Estimates from a network trained on simulations (not first-principles results).

SrAg$_{3}$GaSe$_{4}$ (space group Pca2$_{1}$) | ML-r²SCAN | static ε$_{r}$ 14